{"compound": "rhombohedral sodium bismuth sulfide", "space_group": "R-3m, #166", "system": "Pt_{S} center", "method": "ML-HSE06", "remark": "further charges may be stable", "(−/0) defect level above the top of the valence band [eV]": 1.20}